Estimated by a model fitted to DFT

Calculations on a film of CuAu(101) on NaTaO3(001) with ML-predicted r2SCAN+rVV10 (remark: this method failed a lab check: a work of adhesion's change between two substrates) yield a work of separation of 0.7 J/m².

With ML-predicted r2SCAN+rVV10, we obtain for BaNb4O6(100) (P4/mmm) with a Fe(110) (Im-3m) overlayer a work of separation of 3.49 J/m².

Calculations on ZrC(100) (Fm-3m) with a Ti3InN(100) (Pm-3m) overlayer with ML-predicted r2SCAN+rVV10 yield a work of separation of 2.71 J/m².

Calculations on Al4C3(0001) (R-3m) with a Ba3P2O8(0001) (R-3m) overlayer with ML-predicted r2SCAN+rVV10 yield a work of separation of 0.53 J/m².

Calculations on Rb2HgO2(101) (I4/mmm) with a CaI2(0001) (P-3m1) overlayer with ML-predicted r2SCAN+rVV10 yield a work of separation of 0.14 J/m².

With ML-predicted r2SCAN+rVV10, we obtain for Bi2O2Te(112) (I4/mmm) with a TaSb2(001) (C2/m) overlayer (remark: this method failed a lab check: work of separation) a work of separation of 1.99 J/m².

With ML-predicted r2SCAN+rVV10, we obtain for Cu6Sn5(100) (C2/c) with a MgCu2(110) (Fd-3m) overlayer a work of separation of 2.47 J/m².

With ML-predicted r2SCAN+rVV10, we obtain for NbP(001) (I41md) with a ScS(100) (Fm-3m) overlayer a work of separation of 2.24 J/m².

With ML-predicted r2SCAN+rVV10, we obtain for TaO2(100) (P42/mnm) with a VB2(10-11) (P6/mmm) overlayer a work of separation of 1.38 J/m².

With ML-predicted r2SCAN+rVV10, we obtain for Cmcm HfGe2(010) on Cmcm TaB(010) a work of separation of 4.17 J/m².

Calculations on HfGeO4(001) (I41/a) with a CdUO4(010) (Cmmm) overlayer with ML-predicted r2SCAN+rVV10 yield a work of separation of 0.86 J/m².

Calculations on TiAl(001) (P4/mmm) with a TaN(10-10) (P-6m2) overlayer with ML-predicted r2SCAN+rVV10 yield a work of separation of 5.41 J/m².

Calculations on LaZn5(0001) (P6/mmm) with a CuAu(110) (P4/mmm) overlayer with ML-predicted r2SCAN+rVV10 yield a work of separation of 2.91 J/m².

With ML-predicted r2SCAN+rVV10, we obtain for Cs(100) (Im-3m) with a HoHg(110) (Pm-3m) overlayer a work of separation of 0.65 J/m².

With ML-predicted r2SCAN+rVV10, we obtain for BaHI(001) (P4/nmm) with a HfZrO4(110) (P-1) [baddeleyite (110)] overlayer a work of separation of 0.32 J/m².

Calculations on K2O(111) (Fm-3m) with a CuAu3(110) (Pm-3m) overlayer with ML-predicted r2SCAN+rVV10 (remark: this method failed a lab check: work of separation) yield a work of separation of 0.93 J/m².